a-Fe42Zr46B12; ML-r2SCAN (remark: a learned potential made the glass); formation energy: 0.00 eV/atom
Zn(0001) on YPO4(100) (zircon structure); ML-r2SCAN+rVV10 with HSE06 band edges; electron barrier: 3.29 eV
SrThSb2O6 (P-3m1), (10-10) surface; ML-r2SCAN; ionization potential: 5.37 eV
Cs2VTe2S (C2/m); ML-r2SCAN+rVV10; estimated band gap: 0.86 eV